Compound, Space group, Case, Functional, Result
thallium (0001) deposited on hafnium oxide (111) (baddeleyite structure), -, -, ML-r2SCAN+rVV10 with HSE06 band edges, electron barrier 1.31 eV
AuGa5Te8, P-42m, at 300 K, ML-r2SCAN+rVV10, isotopically pure lattice thermal conductivity 1.21 W/(m K)